Calculated results with some random noise added

[approximate HSE06] baddeleyite-type hafnium oxide, F atom occupying an O lattice site neighboring a vacant O site: complex binding energy for F_O^{0} + Va_O^{-} ⇌ (F_O-Va_O)^{-} (> 0 is attractive) = 0.69 eV